# Properties predicted by machine learning (not simulated directly)

With ML-r²SCAN, we obtain for a neutral vacancy on the tin sublattice in Ti6Sn2C (Fm-3m) (Sn-rich growth conditions) a ΔEf of 4.04 eV. With ML-r²SCAN, we obtain for a neutral vacancy on the cobalt sublattice in Re2Co7 (Pbam) (Co-rich growth conditions) a ΔEf of 1.71 eV.